ML estimates for known or invented materials

Task: estimate the ML-r2SCAN meta-GGA result for glassy (Al₂O₃)₀.₇₅₄(SiO₂)₀.₁₂₃(SrO)₀.₁₂₃ (remark: a learned potential made the glass).
Answer: static dielectric constant 8